Y4GeTe4 (C2/m), germanium–tellurium anti-site defect pair, charge: 0; ML-r2SCAN+rVV10; site-exchange energy for two neighboring atoms 1.29 eV
La2C (R-3m), lanthanum–carbon anti-site defect pair, charge: 0; ML-r2SCAN; site-exchange energy for two neighboring atoms 5.54 eV
SrCu6Si2 (P4/mmm), silicon–copper anti-site defect pair, charge: 0; ML-r2SCAN; site-exchange energy for two neighboring atoms 0.82 eV
ZrFeC (Pnma), iron–zirconium anti-site defect pair, charge: 0; ML-r2SCAN; site-exchange energy for two neighboring atoms 3.83 eV
La2CuGeSe5 (Cmc2_1), copper–germanium anti-site defect pair, charge: 0; ML-r2SCAN; site-exchange energy for two neighboring atoms 0.58 eV
AcAl6InAs4O18 (P-1), In and Ac on each other's sites, charge: 0; ML-r2SCAN; site-exchange energy for two neighboring atoms 2.45 eV
RbCu3Se2 (P-3m1), rubidium–selenium anti-site defect pair, charge: 0; ML-r2SCAN+rVV10; site-exchange energy for two neighboring atoms 4.05 eV
Sr6Y2Ga4O15 (P2/c), Ga and Sr on each other's sites, charge: 0; ML-r2SCAN; site-exchange energy for two neighboring atoms 3.23 eV
TiNi2 (Cmcm), Ni and Ti on each other's sites, charge: 0; ML-r2SCAN; site-exchange energy for two neighboring atoms 1.45 eV
Ta2Al (P4_2/mnm), aluminum–tantalum anti-site defect pair, charge: 0; ML-r2SCAN; site-exchange energy for two neighboring atoms 1.55 eV
HfPt6Sn (R-3m), platinum–hafnium anti-site defect pair, charge: 0; ML-r2SCAN; site-exchange energy for two neighboring atoms 2.14 eV
Sc4W2Sn3C3 (C2/c), carbon–scandium anti-site defect pair, charge: 0; ML-r2SCAN; site-exchange energy for two neighboring atoms 7.76 eV
Ga2GeS (I-42d), germanium–gallium anti-site defect pair, charge: 0; ML-r2SCAN+rVV10; site-exchange energy for two neighboring atoms 1.32 eV
RuNi2 (P6/mmm), nickel–ruthenium anti-site defect pair, charge: 0; ML-r2SCAN; site-exchange energy for two neighboring atoms 0.00 eV
Sr3Au8Si3 (Pnnm), Au and Si on each other's sites, charge: 0; ML-r2SCAN; site-exchange energy for two neighboring atoms 0.31 eV
La5Ru7Pt9O40 (Pmmm), platinum–ruthenium anti-site defect pair, charge: 0; ML-r2SCAN; site-exchange energy for two neighboring atoms 0.09 eV
C2S (Ca2SiO4) (I4/mmm), calcium–silicon anti-site defect pair, charge: 0; ML-r2SCAN; site-exchange energy for two neighboring atoms 6.45 eV
CePtGa (Pmmn), gallium–platinum anti-site defect pair, charge: 0; ML-r2SCAN; site-exchange energy for two neighboring atoms 0.95 eV
Co6GaC4 (Cmcm), gallium–cobalt anti-site defect pair, charge: 0; ML-r2SCAN; site-exchange energy for two neighboring atoms 2.19 eV
MgSe (F-43m), Se and Mg on each other's sites, charge: 0; ML-r2SCAN; site-exchange energy for two neighboring atoms 6.50 eV
BaPd3O4 (Pm-3n), palladium–barium anti-site defect pair, charge: 0; ML-r2SCAN; site-exchange energy for two neighboring atoms 5.19 eV
Fr2BaP2O6 (R-3m), barium–phosphorus anti-site defect pair, charge: 0; ML-r2SCAN; site-exchange energy for two neighboring atoms 6.84 eV
Sr3Al2Be2 (Immm), aluminum–beryllium anti-site defect pair, charge: 0; ML-r2SCAN; site-exchange energy for two neighboring atoms 0.49 eV
VCoRh6 (P4/mmm), cobalt–vanadium anti-site defect pair, charge: 0; ML-r2SCAN; site-exchange energy for two neighboring atoms 0.17 eV